Surrogate-model predictions for known or invented materials (not first-principles results):

Calculations on ScMoO$_{3}$ (Imma) with ML-r²SCAN+U yield an energy offset ΔE to the next same-spin valence band of 0.093 eV.
Calculations on La$_{2}$CuZrO$_{6}$ (C2/m) with ML-r2SCAN yield an energy offset ΔE to the next same-spin valence band of 0.411 eV.
Calculations on AgMgV2O7 (C2) with ML-r2SCAN yield an energy offset ΔE to the next same-spin valence band of 0.192 eV.
Calculations on ZrWMoO$_{7}$ (P2$_{1}$) with ML-r²SCAN+U yield an energy offset ΔE to the next same-spin valence band of 0.006 eV.
Calculations on Mo8AsP7O36 (Cc) with ML-r²SCAN+U yield an energy offset ΔE to the next same-spin valence band of 0.006 eV.
Calculations on K$_{5}$OsO$_{6}$ (C2/m) with ML-r2SCAN yield an energy offset ΔE to the next same-spin valence band of 1.751 eV.
Calculations on Ca$_{3}$Ti$_{2}$V$_{2}$PbO$_{12}$ (P2$_{1}$/c) with ML-r²SCAN+U yield an energy offset ΔE to the next same-spin valence band of 0.000 eV.
With ML-r²SCAN+rVV10, we obtain for KLiOsBr$_{6}$ (P$\bar{3}$1c) an energy offset ΔE to the next same-spin valence band of 0.019 eV.
Calculations on Na2SrUF8 (I-4m2) with ML-r²SCAN+U yield an energy offset ΔE to the next same-spin valence band of 0.017 eV.
With ML-r²SCAN+U, we obtain for MnMo$_{2}$O$_{6}$ (P4$_{2}$/mnm) an energy offset ΔE to the next same-spin valence band of 0.015 eV.
With ML-r2SCAN, we obtain for Cu3Cd(OH)6Cl2 (R-3m) an energy offset ΔE to the next same-spin valence band of 0.015 eV.
Calculations on AcMnTaO$_{5}$ (C2/c) with ML-r²SCAN+U yield an energy offset ΔE to the next same-spin valence band of 0.021 eV.
Calculations on Cs$_{2}$ThNpS$_{6}$ (Fm$\bar{3}$m) with ML-r²SCAN+rVV10 yield an energy offset ΔE to the next same-spin valence band of 0.000 eV.
With ML-r²SCAN+U, we obtain for Ni$_{9}$V$_{2}$O$_{12}$ (C2/m) an energy offset ΔE to the next same-spin valence band of 0.023 eV.
With ML-r2SCAN, we obtain for Gd$_{2}$Cu$_{2}$O$_{2}$TeSe (P4mm) an energy offset ΔE to the next same-spin valence band of 0.000 eV.
Calculations on Ra$_{3}$MnNb$_{2}$O$_{9}$ (P$\bar{3}$m1) with ML-r²SCAN+U yield an energy offset ΔE to the next same-spin valence band of 0.011 eV.
With ML-r2SCAN, we obtain for Li$_{2}$Cu$_{2}$PuS$_{4}$ (C2/m) an energy offset ΔE to the next same-spin valence band of 0.166 eV.
Calculations on MgNiCl$_{4}$ (Imma) with ML-r²SCAN+U+rVV10 yield an energy offset ΔE to the next same-spin valence band of 0.014 eV.
With ML-r²SCAN+U, we obtain for CsFe$_{4}$Al$_{7}$O$_{17}$ (P6$_{3}$/mmc) an energy offset ΔE to the next same-spin valence band of 0.001 eV.
With ML-r²SCAN+U, we obtain for Ti$_{3}$Cr$_{2}$Cu$_{3}$SnO$_{12}$ (Imm2) an energy offset ΔE to the next same-spin valence band of 0.038 eV.
With ML-r²SCAN+rVV10, we obtain for TaC$_{10}$Fe$_{2}$H$_{10}$I$_{4}$ (C2/m) an energy offset ΔE to the next same-spin valence band of 0.100 eV.
Calculations on Rb$_{2}$VF$_{8}$ (C2/m) with ML-r²SCAN+U yield an energy offset ΔE to the next same-spin valence band of 0.205 eV.
With ML-r²SCAN+U, we obtain for LiMnTlF$_{6}$ (P4$_{2}$nm) an energy offset ΔE to the next same-spin valence band of 0.002 eV.
With ML-r²SCAN+rVV10, we obtain for C$_{14}$H$_{12}$CoN$_{4}$O$_{5}$ (C2/m) an energy offset ΔE to the next same-spin valence band of 0.039 eV.
Calculations on Np$_{2}$O$_{2}$IBr (P4mm) with ML-r²SCAN+rVV10 yield an energy offset ΔE to the next same-spin valence band of 0.006 eV.
With ML-r²SCAN+U, we obtain for CeSb5Te14 (Pmna) an energy offset ΔE to the next same-spin valence band of 0.008 eV.
With ML-r2SCAN, we obtain for Cs$_{3}$Na$_{3}$UO$_{6}$ (R$\bar{3}$) an energy offset ΔE to the next same-spin valence band of 0.013 eV.
Calculations on C$_{8}$H$_{4}$CuN$_{2}$S$_{4}$ (Pnma) with ML-r²SCAN+rVV10 yield an energy offset ΔE to the next same-spin valence band of 0.002 eV.
Calculations on K3Np(PO4)2 (P21/m) with ML-r²SCAN+U yield an energy offset ΔE to the next same-spin valence band of 0.001 eV.
Calculations on K$_{3}$Sr$_{2}$UO$_{6}$ (C2/m) with ML-r²SCAN+U yield an energy offset ΔE to the next same-spin valence band of 1.585 eV.
With ML-r²SCAN+U, we obtain for FrRbCr$_{2}$Co$_{2}$F$_{12}$ (C2/m) an energy offset ΔE to the next same-spin valence band of 0.013 eV.
With ML-r²SCAN+U, we obtain for MnTiZrO$_{6}$ (P$\bar{3}$1c) an energy offset ΔE to the next same-spin valence band of 0.008 eV.